Surrogate-model predictions

Formula; Case; Functional; Result
silicon; C(Si) diffusing via V(Si), q = 0; ML-r2SCAN; rate-limiting migration barrier 2.52 eV
α-Al2O3; Cl on O's site next to P on O's site; ML-HSE06; binding energy (attraction positive) for Cl_O(+1) + P_O(+2) → Cl_O–P_O(+3) -0.05 eV
cubic ZnSe; Y on Zn's site next to interstitial H; ML-predicted HSE06; binding energy for E_F pinned at the valence band's top -0.22 eV
orthorhombic Si2N2O; C_N-V_N pair carrying total charge 0; ML-HSE06; migration enthalpy 4.74 eV